Estimates, from a fitted model

Columns: ML-estimated band gap [eV]; ML-estimated mean atomic volume [Å^3]; ML-estimated bulk modulus [GPa]
Br<sub>3</sub>Os is 1.00 27 19.2
TlAs<sub>0.2</sub>Sb<sub>0.8</sub>S<sub>2</sub> is 1.69 27 20.3
CdGeLi<sub>2</sub>Te<sub>4</sub> is 1.11 30 30.0
Cs4SnMo4O16 is 3.55 19.1 30.6
Br<sub>4</sub>I<sub>2</sub>Pd is 1.35 35 11.1
Ca<sub>2</sub>Cd<sub>3</sub>O<sub>4</sub>Se is 2.53 16.0 91
Co<sub>3</sub>Sn<sub>1.41</sub>In<sub>0.59</sub>S<sub>2</sub> is 0.31 15.7 103
Cs1.8Tl0.2AgInCl6 is 3.24 30 28.3
Cs2Al0.03Sn0.97I5.99 (Fm-3m) is 1.27 44 10.6
AgSn<sub>0.56</sub>In<sub>0.44</sub>S<sub>2</sub> is 1.63 23 45.1
BrFHg is 2.97 21 40.9
AsEuSe<sub>3</sub> is 1.05 26 41.9
CeO<sub>8</sub>V<sub>2</sub>Y is 2.28 14.0 127
SrTl2SnS4 is 2.06 27 27.2
KO<sub>6</sub>S<sub>2</sub>Y is 5.78 15.3 35.3
C<sub>26</sub>H<sub>16</sub>Se<sub>2</sub> is 2.61 10.9 10.7
Al<sub>0.54</sub>In<sub>0.46</sub>P is 2.32 23 79
Cd<sub>0.73</sub>Ga<sub>0.8</sub>Sb<sub>0.27</sub>Te<sub>0.2</sub> is 0.51 25 49.3
La0.69Ce0.31P3O9 is 6.38 13.7 62
KV<sub>2</sub>I<sub>3</sub>O<sub>12.95</sub>B<sub>0.05</sub> is 2.31 15.2 33.2
Co<sub>0.89</sub>Mg<sub>0.11</sub>TiO<sub>3</sub> is 2.17 10.3 186
Fe0.69Mg0.31Sb2O4 is 2.04 15.1 53
Ag<sub>2</sub>H<sub>12</sub>C<sub>3</sub>S<sub>3</sub>N<sub>6</sub>Cl<sub>2</sub> (P2/c) is 3.88 12.7 14.4
Zn0.96Cu0.04O is 3.18 11.9 140